Estimated by a model fitted to DFT

1. TiSi<sub>2</sub>(111) (Fddd)/tetragonal Zr<sub>2</sub>Si(001) interface: ML-r2SCAN+rVV10 work of separation W<sub>sep</sub> 3.7 J/m2
2. orthorhombic TiGe<sub>2</sub>(010)/cubic InP(110) interface: ML-r2SCAN+rVV10 (remark: this method failed a lab check: work of separation) work of separation W<sub>sep</sub> 1.2 J/m2
3. tetragonal PaAs<sub>2</sub>(001)/tetragonal W<sub>2</sub>B(001) interface: ML-r2SCAN+rVV10 work of separation W<sub>sep</sub> 4.1 J/m2
4. Cmcm ZrSi2(021) on F-43m CuI(110): ML-r2SCAN+rVV10 (remark: this method failed a lab check: work of separation) work of separation W<sub>sep</sub> 0.8 J/m2
5. monoclinic Cu<sub>2</sub>SiSe<sub>3</sub>(010)/rhombohedral LaAlO<sub>3</sub>(11-20) interface: ML-r2SCAN+rVV10 work of separation W<sub>sep</sub> 0.9 J/m2
6. Cu3Au-type NbIr<sub>3</sub>(100)/matlockite-type NdOCl(001) interface: ML-r2SCAN+rVV10 (remark: this method failed a lab check: work of separation) work of separation W<sub>sep</sub> 1.2 J/m2
7. Im-3m K(100) on C2/m AlNbO4(20-1): ML-r2SCAN+rVV10 (remark: this method failed a lab check: work of separation) work of separation W<sub>sep</sub> 0.9 J/m2
8. Ir(111)/VSi-ended V<sub>3</sub>Si(001) (A15 structure): ML-r2SCAN+rVV10 (remark: this method has passed no lab check, and failed one on pairs that react) work of separation W<sub>sep</sub> 5.8 J/m2
9. defect chalcopyrite ZnIn<sub>2</sub>Se<sub>4</sub>(100)/B1 MgO(100) interface: ML-r2SCAN+rVV10 work of separation W<sub>sep</sub> 0.2 J/m2
10. Fm-3m Pb(111) on C2/m TiO(20-1): ML-r2SCAN+rVV10 work of separation W<sub>sep</sub> 1.4 J/m2
11. body-centered cubic Ta(110)/rhombohedral PdCoO<sub>2</sub>(0001) interface: ML-r2SCAN+rVV10 work of separation W<sub>sep</sub> 6.1 J/m2
12. hexagonal Tm(0001)/hcp Er(10-11) interface: ML-r2SCAN+rVV10 work of separation W<sub>sep</sub> 2.4 J/m2
13. Ca(111) on TiB(210) (FeB structure): ML-r2SCAN+rVV10 (remark: this method has passed no lab check, and failed one on pairs that react) work of separation W<sub>sep</sub> 2.1 J/m2
14. body-centered cubic Ta(100)/hexagonal Pt<sub>2</sub>Ge(10-10) interface: ML-r2SCAN+rVV10 work of separation W<sub>sep</sub> 5 J/m2
15. orthorhombic Ti<sub>6</sub>Ge<sub>5</sub>(010)/orthorhombic Cs<sub>2</sub>S<sub>3</sub>(010) interface: ML-r2SCAN+rVV10 (remark: this method failed a lab check: work of separation) work of separation W<sub>sep</sub> 0.8 J/m2
16. tetragonal Sr<sub>4</sub>P<sub>2</sub>O(001)/tetragonal AgTaF<sub>6</sub>(110) interface: ML-r2SCAN+rVV10 work of separation W<sub>sep</sub> 0.6 J/m2